Rough figures, taken from calculations and perturbed at random

| Crystal | Symmetry | System | Method | Remark | Result |
|---|---|---|---|---|---|
| alpha-SnO | P4/nmm | F on O's site next to N on O's site | approximate HSE06 | - | binding energy (positive if they attract) (between neutral defects) 0.76 eV |
| 4H-silicon carbide | - | Sc–P defect pair (ScSi–PC) | approximate HSE06 | - | binding energy (positive if they attract) (between neutral defects) 2.9 eV |
| wurtzite GaN | P63mc | C on N's site next to Fe on Ga's site | approximate HSE06 | C_N–Fe_Ga(+3) has rearranged away from the named sites; the host may rearrange around C_N(+3) | binding energy (positive if they attract) (C_N(+3) + Fe_Ga(0) → C_N–Fe_Ga(+3)) 1.53 eV |
| α-quartz SiO2 | P3221 | S on O's site next to interstitial Na | approximate HSE06 | - | binding energy (positive if they attract) (between neutral defects) 0.27 eV |
| zinc blende gallium phosphide | - | vacancy–Mg defect pair (VP–MgGa) | approximate HSE06 | v_P can rearrange into a lower defect | binding energy (positive if they attract) (Mg_Ga(-1) + v_P(+1) → Mg_Ga–v_P(0)) 0.79 eV |
| rhombohedral perovskite lanthanum aluminate | - | vacancy–Si defect pair (VO–SiAl) | approximate HSE06 | - | binding energy (positive if they attract) (between neutral defects) -0.11 eV |
| zinc blende gallium arsenide | F-43m | vacancy–In defect pair (VAs–InGa) | approximate HSE06 | v_As can rearrange into a lower defect | binding energy (positive if they attract) (between neutral defects) 0.71 eV |
| tetragonal rutile tin dioxide | - | vacancy–Ta defect pair (VO–TaSn) | approximate HSE06 | - | binding energy (positive if they attract) (between neutral defects) -0.93 eV |